{"compound": "amorphous Sm₀.₇Si₀.₃O₁.₆₅/GaN interface", "method": "ML-r2SCAN with hybrid band edges", "remark": "a learned potential made the glass; this method failed a lab check; 4f levels left out", "electron barrier [eV]": 2.14}
{"compound": "amorphous Y₀.₇Ti₀.₃O₁.₆₅/GaN interface", "method": "ML-r2SCAN with hybrid band edges", "remark": "a learned potential made the glass; this method failed a lab check", "electron barrier [eV]": 1.31}
{"compound": "amorphous Ho0.7Pr0.3O1.5 on InSb", "method": "ML-r2SCAN with hybrid band edges", "remark": "a learned potential made the glass; this method failed a lab check; 4f levels left out", "electron barrier [eV]": 2.94}
{"compound": "amorphous Zn0.7Hf0.3O0.79N0.34 on GaN", "method": "ML-r2SCAN with hybrid band edges", "remark": "a learned potential made the glass; this method failed a lab check", "electron barrier [eV]": 0.05}